Surrogate-model predictions

At the surrogate HSE06 level, a pair made of a substitutional Te dopant and a substitutional Ti dopant in Si (remark: shallow levels aren't counted) shows a donor level (0/1+) above Ev of 0.88 eV.
At the ML-predicted HSE06 level, a pair made of Y replacing Al and interstitial Li in AlN (remark: shallow levels aren't counted) shows a transition level (1−/1+) above Ev of 5.24 eV.
At the ML-HSE06 level, As on O's site next to Mn on Cu's site in Cu2O (space group Pn-3m) (remark: shallow levels aren't counted) shows a donor level (0/1+) above Ev of 1.11 eV.
At the estimated HSE06 level, Ge on Ga's site next to P on Ga's site in β-Ga2O3 (space group C2/m) (remark: shallow levels aren't counted) shows a transition level (1+/3+) above Ev of 3.29 eV.
According to ML-estimated HSE06, a pair made of Cl replacing P and S replacing P in GaP (remark: shallow levels aren't counted) has a double donor level (1+/2+) above Ev of 1.09 eV.
According to surrogate HSE06, a pair made of Mg replacing Mo and Zn replacing Mo in 2H-MoS2 (space group P6_3/mmc) (remark: shallow levels aren't counted) has a double acceptor level (2−/1−) above Ev of 0.64 eV.
According to ML-estimated HSE06, a pair made of Be replacing Si and Cl replacing Si in 4H-SiC (space group P6_3mc) (remark: shallow levels aren't counted) has a double acceptor level (2−/1−) above Ev of 2.94 eV.
According to estimated HSE06, Cu on Ga's site next to interstitial O in zinc-blende GaAs (space group F-43m) (remark: shallow levels aren't counted) has a double acceptor level (2−/1−) above Ev of 0.62 eV.